Estimates, from a fitted model

Columns: ML-estimated lattice thermal conductivity [W/(m K)]; ML-estimated Debye temperature θ_D [K]; ML-estimated volume per atom [Å³ per atom]; ML-estimated highest phonon frequency [cm⁻¹]
LaV4Bi12 (Im-3, no. 204) is 1.0 154 26.7 187
Ca11Cd6Sb12 is 1.0 236 29.3 202
Ca3InSb3 is 1.1 232 30.3 219
Sn0.995V0.005O (Fm-3m, no. 225) is 5.1 296 18.11 478
ErCoZn (Pnma, no. 62) is 5.1 254 17.67 227
TiSbRu2 is 7.2 391 15.16 248
SrAg2Te2 is 0.61 161 28.4 142
Ni0.57Fe1.43PGa is 5.1 431 12.40 406
Sr4As2Se is 1.3 241 30.6 218
Ba5Cr2Te4As3P8 is 1.5 222 26.7 455
Mg6Bi3B4H3O15 is 2.8 381 11.51 2203
Hf3Be3CrSb7 is 3.4 270 20.4 396
SrBe2Sb2 is 7.3 297 23.3 468
Cr7N3 (Pnma, no. 62) is 17 661 10.01 623
In0.6Ga1.4HgSe4 is 1.3 193 26.1 266
SiTeAs2 is 3.5 214 24.4 403
Ho6Cd7 is 4.0 214 25.3 128
In4S3 is 1.1 225 25.3 284
La0.94Ce0.06Sb2Cu is 2.3 231 24.6 170
CaMg2P2 is 5.9 470 21.7 321
LiNi2Ge is 6.6 354 11.26 428
CuIn0.87Al0.13Te2 is 3.7 198 29.2 266
NaTe is 0.57 170 32.0 191
Ce3TiBi5 is 1.5 164 28.7 198
Rb3AlAs2 is 0.71 156 35.1 385
BeIr2 is 13 367 12.18 444
ZnLaBS4 (P21/m, no. 11) is 1.6 306 20.4 749
Ba5Al2As6 is 1.0 222 31.2 328
SmCrSb3 is 2.1 219 24.0 222
RuGe0.15Sn2Te0.85 is 1.5 256 22.7 239
GeRh4Se8 is 4.3 264 19.00 286
EuNi3Sb6Se5 is 1.6 228 22.6 232